Task: estimate the ML-r2SCAN+rVV10 result for monolayer GaS on RhTe2.
Answer: unrelaxed work of separation 0.2 J/m²

Q: What does ML-r2SCAN+rVV10 give for Ba₂Bi₂Te₂S₃ (space group C2/m) (at 300 K)?
A: The isotopically pure lattice thermal conductivity is 1.3 W/(m K).

Task: estimate the ML-r2SCAN+rVV10 result for Pt(111) on RuO2(110) (rutile structure) (remark: this method failed a lab check).
Answer: work of separation 1.8 J/m²

Task: estimate the ML-r2SCAN on a learned potential's paths result for Ni diffusing interstitially in Ni₇ZnBi₂ (space group I4/mmm) (path: the easiest).
Answer: migration barrier 0.6 eV

Q: What does ML-r²SCAN give for HgTi2O5 (space group P-1)?
A: The formation energy is -2.6 eV per atom.

Q: What does ML-r2SCAN with HSE06 band edges give for PtSi on 6H-SiC(000-1) (remark: this method failed a lab check)?
A: The electron barrier is 1.2 eV.

Task: estimate the ML-r2SCAN with HSE06 band edges result for a Be vacancy (V_Be) in BeSi₃As₂ (space group I-4m2) (remark: further charges may be stable).
Answer: transition level above valence band (+1/0) 0.2 eV

Q: What does ML-r²SCAN give for YPtCuGa₂ (space group P4/nmm)?
A: The plasma frequency is 5.3 eV.